# Output of a DFT surrogate

Calculations on In0.0625Al0.5Ga0.4375Sb/AlAs0.0625Sb0.9375 on InAs(001) with ML-HSE06 + spin-orbit coupling (remark: this method failed a lab check) yield a conduction band offset (AlAs$_{0.0625}$Sb$_{0.9375}$ relative to In$_{0.0625}$Al$_{0.5}$Ga$_{0.4375}$Sb) of 0.0 eV.